Estimates for ideal, clean interfaces

Task: estimate the estimated r²SCAN+rVV10 result for a film of AlGaAs2(001) [zincblende (100)] on CdF2(110).
Answer: work of interfacial separation 1.23 J/m^2

Q: What does estimated r²SCAN+rVV10 give for a film of VFeSb(110) on CdTe(110)?
A: The work of interfacial separation is 1.32 J/m^2.